These calculated values have been blurred a little, so none is exact.

With exchange and correlation described by approximate r2SCAN, the segregation energy per point defect for a Σ11(332) GB in Rh with interstitial C at site 1 is -0.1 eV.
Density functional theory with approximate r²SCAN (Ansatz, relaxing) puts the segregation energy per point defect for a Σ9(114) grain boundary in W with B in hole 1, in a 2-fold cell at about -4.04 eV.
Turning to a (10-11) grain boundary in Ru with C in hole 2 and C in hole 3, the approximate LDA (VASP, on a learned potential's structure, grain ang: 16, mesh ang: 48, relaxed ang: 10) segregation energy per point defect amounts to 0.14 eV.
Within approximate r²SCAN (Ansatz, on a learned potential's structure, mesh ang: 32), the segregation energy per point defect for a Σ9(221) grain boundary in Cu with C in hole 1 and C in hole 3 and O for its roomy atom comes to -0.8 eV.
The segregation energy per point defect obtained with approximate r²SCAN (VASP, on a learned potential's structure, cutoff ev: 450, mesh ang: 45, semicore: True) for the vacancy-containing Σ3(111) Mo grain boundary (small-volume atomic site vacant) is -2.73 eV.
The approximate r²SCAN (VASP, on a learned potential's structure, coarse mesh) result for the segregation energy per point defect of a Σ5(210) Ir grain boundary with H at interstitial sites 1 and 2 (2-fold supercell) is -0.74 eV.
The segregation energy per point defect for the Cu Σ9(221) GB with S substituted at the compressed site, according to approximate LDA (Quantum ESPRESSO, on a learned potential's structure), is -0.1 eV.
The short answer is that the approximate r²SCAN (Ansatz, relaxing) segregation energy per point defect for the Mo Σ7(123) GB with interstitials S (site 1) and C (site 3) plus S substituting for Mo at the compressed site is about -1.69 eV.
Turning to a Σ13(320) grain boundary in Mo, second form, with C in hole 1 and C in hole 2, the approximate r²SCAN (Ansatz, on a learned potential's structure, grain ang: 15, mesh ang: 32, relaxed ang: 10) segregation energy per point defect amounts to -2.15 eV.
When a Σ5 twist (100) grain boundary in Cu with S in hole 2 and S in hole 3 and C for its roomy atom and its tight atom taken out is treated with approximate r²SCAN+rVV10 (VASP, on a learned potential's structure, mesh ang: 32), the segregation energy per point defect is about -0.3 eV.
Estimated segregation energy per point defect for a Σ17(530) copper grain boundary with oxygen segregated to interstitial site 1 (approximate r²SCAN (VASP, on a learned potential's structure, cutoff ev: 450, mesh ang: 32)): about -1.28 eV.
Modelling a (10-12) grain boundary in Ru with O for its tight atom with approximate r²SCAN (VASP, on a learned potential's structure, cutoff ev: 450, mesh ang: 32, semicore: True), one finds that the segregation energy per point defect is about -1.2 eV.
